Learned estimates of DFT results for known or invented materials:

ZrGe on a ZnO (0001̄) substrate by ML-r2SCAN => interfacial energy γ -2.83 J/m^2
NbSi₂ on an AlGaSb₂ (001) substrate by ML-r2SCAN => interfacial energy γ 1.52 J/m^2
ScCu on AlSb(110) by ML-r2SCAN => interfacial energy γ -0.27 J/m^2
Zr₃Si₂ on a diamond (110) substrate by ML-r2SCAN => interfacial energy γ 3.69 J/m^2
Ir₂P on a Ge (100) substrate by ML-r2SCAN => interfacial energy γ 0.69 J/m^2
VPt2 on GaN(0001) by ML-r2SCAN => interfacial energy γ 1.68 J/m^2
Os on an O-terminated diamond (110) substrate by ML-r2SCAN => interfacial energy γ 3.22 J/m^2
Sc₅Si₃ on an AlGaN₂ (101̄0) substrate by ML-r2SCAN => interfacial energy γ -0.23 J/m^2
Y₂Au on an InAlAs₂ (110) substrate by ML-r2SCAN => interfacial energy γ -1.19 J/m^2
ZrCr2 on ZnTe(110) by ML-r2SCAN => interfacial energy γ 0.45 J/m^2
RuZn₃ on a GaP (110) substrate by ML-r2SCAN => interfacial energy γ 0.95 J/m^2
HfNi2Si2 on diamond(001) by ML-r2SCAN => interfacial energy γ 3.89 J/m^2
Mo₃Si on a F-terminated diamond (110) substrate by ML-r2SCAN => interfacial energy γ -2.33 J/m^2
Ta₂AlC on a c-BN (001) substrate by ML-r2SCAN => interfacial energy γ 3.12 J/m^2
ZrIr₃ on an InGaAs₂ (001) substrate by ML-r2SCAN => interfacial energy γ 0.67 J/m^2
CaAl₂ on a N-terminated diamond (110) substrate by ML-r2SCAN => interfacial energy γ 4.70 J/m^2
RhPb on a GaSb (100) substrate by ML-r2SCAN => interfacial energy γ 0.26 J/m^2
ZrB12 on AlP(110) by ML-r2SCAN => interfacial energy γ 1.63 J/m^2
CoZn₁₃ on an InP (100) substrate by ML-r2SCAN => interfacial energy γ 0.64 J/m^2
Er₃Si₅ on an O-terminated diamond (110) substrate by ML-r2SCAN => interfacial energy γ -3.47 J/m^2
WIr₃ on an AlGaAs₂ (110) substrate by ML-r2SCAN => interfacial energy γ 1.27 J/m^2
La on a c-BN (001) substrate by ML-r2SCAN => interfacial energy γ 1.87 J/m^2
NbSn2 on Ga2AsSb(001) by ML-r2SCAN => interfacial energy γ 0.80 J/m^2
Fe₃Ge on a SiGe (110) substrate by ML-r2SCAN => interfacial energy γ 2.09 J/m^2